* amorphous Hf-Nb-Si-O-N (cation ratio Hf:Nb:Si = 62:33:5, N/(N+O) = 0.73): ML-r²SCAN+rVV10 (remark: a learned potential made the glass) formation energy per atom -2.05 eV per atom
* LiAg2BiF7 [#166]: ML-r2SCAN (remark: without LO-TO splitting) highest-frequency Γ mode without LO–TO splitting 450 cm-1
* Ca3Hg3Sb4 [#220], hydrogen interstitial, at the defect's most favorable μ limit: ML-r²SCAN with HSE06 band edges (remark: further charges may be stable) E_form (E_F at midgap) 1.36 eV
* hexagonal BN(0001) grown on t-ZrO2(001), coincidence cell 2: ML-r²SCAN+rVV10 (remark: this method failed a lab check) ideal work of separation 0.33 J m⁻²
* Sr2PdTiO6 [#225], migration of the strontium vacancy, ion charge: 1, path: the easiest: ML-r²SCAN on a learned potential's paths diffusion energy barrier 4.09 eV
* FrCuMgSe2 [#67], temp. 300 K: ML-r²SCAN+rVV10 isotope-pure lattice thermal conductivity (LTC) 0.97 W/m·K
* Rb2CaH4(001)/Cu2ZnSnS4(001) stack, coincidence cell 2: ML-r²SCAN+rVV10 with HSE06 band edges VBM of Rb2CaH4 relative to Cu2ZnSnS4 -1.66 eV
* PbGaO2I [#107]: ML-HSE06+D3 estimated VBM–CBM gap 2.77 eV
* KTaB2O6 [#31]: ML-HSE06+D3 estimated VBM–CBM gap 5.24 eV
* La2NiAs [#63]: ML-r²SCAN+rVV10 estimated VBM–CBM gap 0.00 eV
* C15H17N3O3S [P-1]: ML-r²SCAN+rVV10 estimated VBM–CBM gap 2.68 eV
* Ba4LiTi5O6 [P4]: ML-r²SCAN+rVV10 bulk modulus B_0 71 GPa
* CoAl(110) on KBr(001) (rock salt structure): ML-r²SCAN+rVV10 with HSE06 band edges φ_Bn 2.65 eV
* Fe(110) on OsB2(210) (ruthenium diboride structure): ML-r²SCAN+rVV10 (remark: this method failed a lab check) ideal work of separation 4.12 J m⁻²
* Zr2Pt4AlSi3 (001) surface [#115]: ML-RPBE RPBE-calculated sulfur adsorption energy ΔE_S* -1.81 eV
* Cs2LiCl3 [Pnma], (100) surface, from the bulk band edges: ML-HSE06 valence band maximum below the vacuum level 6.77 eV
* Sr2NiCu (01-12) surface [#160]: ML-RPBE COOH adsorption energy (RPBE) -1.63 eV
* ZrNb13N [#123]: ML-r²SCAN, quasi-harmonic to first order average linear CTE at 300 K (r2SCAN) 6.9 ×10⁻⁶ K⁻¹
* amorphous Al71Sb22Sr7 oxynitride with 30% N: ML-HSE06 (remark: a learned potential made the glass) estimated bandgap energy with band tails included 3.35 eV
* AgAu8Ge2 [#12]: ML-r²SCAN+rVV10 ħω_p 5.25 eV
* β-Ga2O3(001) contacted by NbCrN: ML-r²SCAN with HSE06 band edges (remark: this method failed a lab check) φ_Bn 0.18 eV
* Ba6Er2Ga4O15 [#13]: ML-HSEsol static relative permittivity 19.2
* LaGaO3/PbTiO3 heterojunction, strained to AgSbO3 (001): an ML model of a dielectric-dependent hybrid+SOC (remark: this method failed a lab check) VBM of LaGaO3 relative to PbTiO3 -1.23 eV
* Cs4CrP2S8 [P-1], (001) surface, from the bulk band edges: ML-r²SCAN+rVV10 valence band maximum below the vacuum level 3.56 eV